# Output of a DFT surrogate for materials that may not exist (not simulated directly)

[ML-r2SCAN] interface between Sb and N-terminated diamond(001): γ_int = 3.6 J m⁻²
[ML-r2SCAN] interface between HfGe₂ and AlGaSb₂(001): γ_int = 0.5 J m⁻²
[ML-r2SCAN] interface between Sm and ZnO(0001): γ_int = -7.1 J m⁻²
[ML-r2SCAN] TiAl on Ga2AsP(001): γ_int = 0.2 J m⁻²
[ML-r2SCAN] interface between TiSb₂ and 3C-SiC(110): γ_int = 2.2 J m⁻²
[ML-r2SCAN] interface between V₂C and ZnSe(001): γ_int = 1.4 J m⁻²
[ML-r2SCAN] interface between HfRh₃ and GaSb(110): γ_int = 0.3 J m⁻²
[ML-r2SCAN] interface between Ni₄B₃ and CdS(000-1): γ_int = 1.3 J m⁻²